Predictions of a model fitted to DFT (not calculations).

Calculations on an InP channel with an a-Ca<sub>0.7</sub>Zr<sub>0.3</sub>O<sub>1.11</sub>N<sub>0.12</sub> dielectric with ML-r2SCAN with hybrid band edges (remark: a learned potential made the glass; this method failed a lab check) yield a ΔE<sub>c</sub> (insulator relative to the semiconductor) of 2.17 eV.

Calculations on a SiGe channel with an a-Nd<sub>2</sub>Si<sub>2</sub>O<sub>7</sub> dielectric with ML-r2SCAN with hybrid band edges (remark: a learned potential made the glass; this method failed a lab check; 4f levels left out) yield a ΔE<sub>c</sub> (insulator relative to the semiconductor) of 2.76 eV.

With ML-r2SCAN with hybrid band edges, we obtain for a SiGe channel with an a-SiSnO<sub>4</sub> dielectric (remark: a learned potential made the glass; this method failed a lab check) a ΔE<sub>c</sub> (insulator relative to the semiconductor) of 0.33 eV.

Calculations on a 4H-SiC channel with an a-La<sub>0.8</sub>Al<sub>0.2</sub>O<sub>1.5</sub> dielectric with ML-r2SCAN with hybrid band edges (remark: a learned potential made the glass; this method failed a lab check) yield a ΔE<sub>c</sub> (insulator relative to the semiconductor) of 0.51 eV.

With ML-r2SCAN with hybrid band edges, we obtain for amorphous Y0.8Hf0.2O0.97N0.42 on Ge (remark: a learned potential made the glass; this method failed a lab check) a ΔE<sub>c</sub> (insulator relative to the semiconductor) of 1.88 eV.

Calculations on a 4H-SiC channel with an a-Zr<sub>0.6</sub>Sn<sub>0.4</sub>O<sub>2</sub> dielectric with ML-r2SCAN with hybrid band edges (remark: a learned potential made the glass; this method failed a lab check) yield a ΔE<sub>c</sub> (insulator relative to the semiconductor) of -0.54 eV.

With ML-r2SCAN with hybrid band edges, we obtain for a GaN channel with an a-Ga<sub>0.9</sub>Ca<sub>0.1</sub>O<sub>1.05</sub>N<sub>0.26</sub> dielectric (remark: a learned potential made the glass; this method failed a lab check) a ΔE<sub>c</sub> (insulator relative to the semiconductor) of 0.30 eV.

Calculations on a 4H-SiC channel with an a-Nd<sub>2</sub>Zn<sub>2</sub>O<sub>5</sub> dielectric with ML-r2SCAN with hybrid band edges (remark: a learned potential made the glass; this method failed a lab check; 4f levels left out) yield a ΔE<sub>c</sub> (insulator relative to the semiconductor) of -0.83 eV.

Calculations on a 4H-SiC channel with an a-Tm<sub>0.7</sub>Lu<sub>0.3</sub>O<sub>1.5</sub> dielectric with ML-r2SCAN with hybrid band edges (remark: a learned potential made the glass; this method failed a lab check; 4f levels left out) yield a ΔE<sub>c</sub> (insulator relative to the semiconductor) of -0.02 eV.

With ML-r2SCAN with hybrid band edges, we obtain for a GaN channel with an a-Nb<sub>0.9</sub>Zr<sub>0.1</sub>O<sub>2.45</sub> dielectric (remark: a learned potential made the glass; this method failed a lab check) a ΔE<sub>c</sub> (insulator relative to the semiconductor) of 0.80 eV.

Calculations on a GaN channel with an a-Y<sub>0.6</sub>Ti<sub>0.4</sub>O<sub>1.7</sub> dielectric with ML-r2SCAN with hybrid band edges (remark: a learned potential made the glass; this method failed a lab check) yield a ΔE<sub>c</sub> (insulator relative to the semiconductor) of 1.19 eV.

Calculations on a GaAs channel with an a-Al<sub>0.6</sub>B<sub>0.4</sub>O<sub>1.5</sub> dielectric with ML-r2SCAN with hybrid band edges (remark: a learned potential made the glass; this method failed a lab check) yield a ΔE<sub>c</sub> (insulator relative to the semiconductor) of 3.07 eV.

With ML-r2SCAN with hybrid band edges, we obtain for a 4H-SiC channel with an a-LaPO<sub>4</sub> dielectric (remark: a learned potential made the glass; this method failed a lab check) a ΔE<sub>c</sub> (insulator relative to the semiconductor) of 2.69 eV.

With ML-r2SCAN with hybrid band edges, we obtain for a Si channel with an a-Ta<sub>2</sub>Ti<sub>2</sub>O<sub>9</sub> dielectric (remark: a learned potential made the glass; this method failed a lab check) a ΔE<sub>c</sub> (insulator relative to the semiconductor) of 0.33 eV.

Calculations on a monolayer WS<sub>2</sub> channel with an a-Zr<sub>0.6</sub>Dy<sub>0.4</sub>O<sub>1.8</sub> dielectric with ML-r2SCAN with hybrid band edges (remark: a learned potential made the glass; this method failed a lab check; 4f levels left out) yield a ΔE<sub>c</sub> (insulator relative to the semiconductor) of 2.33 eV.

With ML-r2SCAN with hybrid band edges, we obtain for a SiGe channel with an a-Al<sub>0.6</sub>P<sub>0.4</sub>O<sub>1.9</sub> dielectric (remark: a learned potential made the glass; this method failed a lab check) a ΔE<sub>c</sub> (insulator relative to the semiconductor) of 3.29 eV.

Calculations on a GaN channel with an a-Pr<sub>0.8</sub>Dy<sub>0.2</sub>O<sub>1.5</sub> dielectric with ML-r2SCAN with hybrid band edges (remark: a learned potential made the glass; this method failed a lab check; 4f levels left out) yield a ΔE<sub>c</sub> (insulator relative to the semiconductor) of 1.39 eV.

With ML-r2SCAN with hybrid band edges, we obtain for amorphous Ti0.5Si0.5O1.45N0.36 on Si (remark: a learned potential made the glass; this method failed a lab check) a ΔE<sub>c</sub> (insulator relative to the semiconductor) of 0.67 eV.

With ML-r2SCAN with hybrid band edges, we obtain for a 4H-SiC channel with an a-Sc<sub>0.9</sub>Ta<sub>0.1</sub>O<sub>1.6</sub> dielectric (remark: a learned potential made the glass; this method failed a lab check) a ΔE<sub>c</sub> (insulator relative to the semiconductor) of 0.52 eV.

Calculations on amorphous Be2Ga2O5 on monolayer MoS2 with ML-r2SCAN with hybrid band edges (remark: a learned potential made the glass; this method failed a lab check) yield a ΔE<sub>c</sub> (insulator relative to the semiconductor) of 1.52 eV.

With ML-r2SCAN with hybrid band edges, we obtain for an InAs channel with an a-Ga<sub>0.5</sub>Zr<sub>0.5</sub>O<sub>1.5</sub>N<sub>0.17</sub> dielectric (remark: a learned potential made the glass; this method failed a lab check) a ΔE<sub>c</sub> (insulator relative to the semiconductor) of 2.57 eV.

Calculations on amorphous Sr0.6Be0.4O1 on Ge with ML-r2SCAN with hybrid band edges (remark: a learned potential made the glass; this method failed a lab check) yield a ΔE<sub>c</sub> (insulator relative to the semiconductor) of 2.40 eV.

With ML-r2SCAN with hybrid band edges, we obtain for a Si channel with an a-Lu<sub>0.8</sub>Y<sub>0.2</sub>O<sub>1.5</sub> dielectric (remark: a learned potential made the glass; this method failed a lab check) a ΔE<sub>c</sub> (insulator relative to the semiconductor) of 1.66 eV.

Calculations on amorphous Zr1O1.22N0.52 on 4H-SiC with ML-r2SCAN with hybrid band edges (remark: a learned potential made the glass; this method failed a lab check) yield a ΔE<sub>c</sub> (insulator relative to the semiconductor) of -0.37 eV.

With ML-r2SCAN with hybrid band edges, we obtain for an InSb channel with an a-Hf<sub>0.7</sub>In<sub>0.3</sub>O<sub>1.85</sub> dielectric (remark: a learned potential made the glass; this method failed a lab check) a ΔE<sub>c</sub> (insulator relative to the semiconductor) of 2.18 eV.

With ML-r2SCAN with hybrid band edges, we obtain for a Si channel with an a-Ba<sub>0.8</sub>P<sub>0.2</sub>O<sub>1.1</sub> dielectric (remark: a learned potential made the glass; this method failed a lab check) a ΔE<sub>c</sub> (insulator relative to the semiconductor) of 1.31 eV.

With ML-r2SCAN with hybrid band edges, we obtain for amorphous Be0.5Pr0.5S0.76N0.33 on monolayer WS2 (remark: a learned potential made the glass; this method failed a lab check; 4f levels left out) a ΔE<sub>c</sub> (insulator relative to the semiconductor) of 1.81 eV.

With ML-r2SCAN with hybrid band edges, we obtain for a Si channel with an a-Y<sub>0.8</sub>Ba<sub>0.2</sub>O<sub>1.4</sub> dielectric (remark: a learned potential made the glass; this method failed a lab check) a ΔE<sub>c</sub> (insulator relative to the semiconductor) of 1.45 eV.

With ML-r2SCAN with hybrid band edges, we obtain for amorphous Y0.7La0.3O0.91N0.39 on Si (remark: a learned potential made the glass; this method failed a lab check) a ΔE<sub>c</sub> (insulator relative to the semiconductor) of 0.94 eV.

With ML-r2SCAN with hybrid band edges, we obtain for a SiGe channel with an a-Si<sub>0.8</sub>Y<sub>0.2</sub>O<sub>1.9</sub> dielectric (remark: a learned potential made the glass; this method failed a lab check) a ΔE<sub>c</sub> (insulator relative to the semiconductor) of 3.17 eV.

Calculations on a GaN channel with an a-La<sub>0.9</sub>Tb<sub>0.1</sub>O<sub>1.09</sub>N<sub>0.27</sub> dielectric with ML-r2SCAN with hybrid band edges (remark: a learned potential made the glass; this method failed a lab check; 4f levels left out) yield a ΔE<sub>c</sub> (insulator relative to the semiconductor) of 0.81 eV.

With ML-r2SCAN with hybrid band edges, we obtain for a Si channel with an a-Pd<sub>0.9</sub>P<sub>0.1</sub>O<sub>2.05</sub> dielectric (remark: a learned potential made the glass; this method failed a lab check) a ΔE<sub>c</sub> (insulator relative to the semiconductor) of 0.41 eV.